Machine-learning estimates, not calculations

film of Pm-3n V3Sn(100) on Fm-3m hafnium nitride (100) by surrogate r2SCAN+rVV10 -> interface separation energy 3.15 J/m^2
C2/c Cu6Sn5(100) on Pm-3m CsCl(110) by surrogate r2SCAN+rVV10 (remark: this method failed a lab check: work of separation) -> interface separation energy 0.45 J/m^2
film of Pm-3m iron rhodium (100) on Immm LiC(112) by surrogate r2SCAN+rVV10 (remark: this method failed a lab check: work of separation) -> interface separation energy 1.97 J/m^2
film of Fm-3m scandium antimonide (100) on P-6m2 tungsten carbide (10-10) by surrogate r2SCAN+rVV10 -> interface separation energy 1.85 J/m^2